Surrogate-model predictions

{"compound": "P21/m Nb2Se3(10-1) on Fm-3m NdSb(100)", "method": "estimated r²SCAN+rVV10", "work of separation [J/m²]": 0.66}
{"compound": "Rh (100) [Fm-3m] on top of TiO (20-1) [C2/m]", "method": "estimated r²SCAN+rVV10", "work of separation [J/m²]": 4.18}